Crystal	Symmetry	Functional	Result
RaLaPO$_4$	Cmc2$_1$	ML-r²SCAN+U shifted to the HSE06 gap	estimated absorption threshold measured from the band-gap energy 0.16 eV
Mg2Au8As	C2/m	ML-r2SCAN	reflectance at a wavelength of 650 nm 73 %